# Properties predicted by machine learning (not simulated directly)

When Sc₄AuCu₂Mg [No. 166] is calculated with ML-r2SCAN meta-GGA, the imaginary part of the interband dielectric function at 0.75 eV is 36.0.
We ran ML-r2SCAN+U shifted to the HSE06 gap on K₆Ga₃FeO₁₂ [No. 5] and found that its direct optical absorption onset E_onset at 1 μm⁻¹ is 2.72 eV.